# Estimates from a network trained on simulations (not simulated directly)

In0.375Ga0.625As/Zn0.5625Cd0.4375Se0.75Te0.25 on GaAs(001) by ML-HSE06 + SOC (remark: this method failed a lab check) → conduction band discontinuity ΔE_c (positive if higher in Zn0.5625Cd0.4375Se0.75Te0.25) 0.2 eV
AlAs0.0625Sb0.9375/In0.5Al0.125Ga0.375As (substrate: InAs(110)) by ML-HSE06 + SOC (remark: this method failed a lab check) → conduction band discontinuity ΔE_c (positive if higher in In0.5Al0.125Ga0.375As) -1.3 eV
GaAs0.5625Sb0.4375/AlAs0.6875Sb0.3125 (substrate: ZnS0.0625Se0.8125Te0.125(110)) by ML-HSE06 + SOC (remark: this method failed a lab check) → conduction band discontinuity ΔE_c (positive if higher in AlAs0.6875Sb0.3125) -0.1 eV
GaAs0.625Sb0.375/Al0.25Ga0.75As0.375P0.625 (substrate: GaP(110)) by ML-HSE06 + SOC (remark: this method failed a lab check) → conduction band discontinuity ΔE_c (positive if higher in Al0.25Ga0.75As0.375P0.625) 0.3 eV